Surrogate-model predictions for known or invented materials (not simulated directly):

Na3Nd(CO3)2 [P21/c] / ML-hybrid DFT (HSE06) (remark: 4f levels left out) / predicted electronic band gap 5.8 eV
AlGeSe [P63mc] / ML-hybrid DFT (HSE06) / predicted electronic band gap 1.3 eV
Ag2Bi4Te7 [R-3m] / ML-hybrid DFT (HSE06) / predicted electronic band gap 0.5 eV
LuSnSb [F-43m] / ML-hybrid DFT (HSE06) / predicted electronic band gap 0.0 eV
(CH7N4)(N2SO2F5) [P21/c] / ML-hybrid DFT (HSE06) / predicted electronic band gap 5.8 eV
LaAsCu3 [Pna21] / ML-hybrid DFT (HSE06) / predicted electronic band gap 0.0 eV
Rb2CaO2 [I-42d] / ML-GW (G₀W₀@r²SCAN) / predicted electronic band gap 4.4 eV
BaCa3O4 [C2/m] / ML-DD-r²SCANH with spin-orbit coupling / predicted electronic band gap 5.5 eV
WSeF2 [P4/mbm] / ML-hybrid DFT (HSE06) / predicted electronic band gap 0.4 eV
Ba4As2Te [P-4] / ML-hybrid DFT (HSE06) / predicted electronic band gap 1.7 eV
CaY2PdO6 [P21/c] / ML-hybrid DFT (HSE06) / predicted electronic band gap 3.5 eV
Li3Au(S2O3)2·2H2O [P21/c] / ML-hybrid DFT (HSE06) / predicted electronic band gap 4.2 eV
Rb3InS3 [C2/m] / ML-hybrid DFT (HSE06) / predicted electronic band gap 3.3 eV
BAlWO6 [Pna21] / ML-DD-r²SCANH with spin-orbit coupling / predicted electronic band gap 5.1 eV
Ti3GeW8O24 [I4/mmm] / ML-hybrid DFT (HSE06) / predicted electronic band gap 0.8 eV
Zn4MoO6 [R-3c] / ML-hybrid DFT (HSE06) / predicted electronic band gap 1.5 eV
Pd3Ni4 [Immm] / ML-hybrid DFT (HSE06) / predicted electronic band gap 0.0 eV
Na3LiTi2O6 [C2/m] / ML-hybrid DFT (HSE06) / predicted electronic band gap 4.9 eV
Cs6K6CaHgI8Cl8 [Cm] / ML-hybrid DFT (HSE06) / predicted electronic band gap 3.4 eV
Rb2AgNbS4 [P-1] / ML-hybrid DFT (HSE06) / predicted electronic band gap 3.0 eV
Sr2InSbN4 [C2] / ML-hybrid DFT (HSE06) / predicted electronic band gap 2.2 eV
Ca2RhNiN [P4/mmm] / ML-hybrid DFT (HSE06) / predicted electronic band gap 0.0 eV
Sc7C2TeI12 [P-1] / ML-hybrid DFT (HSE06) / predicted electronic band gap 0.9 eV
CaGaGeH [P3m1] / ML-DD-RSH-CAM with spin-orbit coupling / predicted electronic band gap 0.8 eV
NdCuO3 [Pbcm] / ML-hybrid DFT (HSE06) (remark: 4f levels left out) / predicted electronic band gap 2.5 eV
BP3O6 [P1] / ML-hybrid DFT (HSE06) / predicted electronic band gap 4.5 eV
K2LiGaP2 [Ibam] / ML-hybrid DFT (HSE06) / predicted electronic band gap 2.3 eV
Cs2SrPuO4 [P2/m] / ML-hybrid DFT (HSE06) / predicted electronic band gap 2.9 eV
KAgBiCl5 [C2/c] / ML-hybrid DFT (HSE06) / predicted electronic band gap 3.6 eV
Cs2BaCaH6 [Fm-3m] / ML-hybrid DFT (HSE06) / predicted electronic band gap 3.6 eV
KAs3O8 [P-3] / ML-hybrid DFT (HSE06) / predicted electronic band gap 4.5 eV
Tl2CuF8 [C2/m] / ML-hybrid DFT (HSE06) / predicted electronic band gap 2.4 eV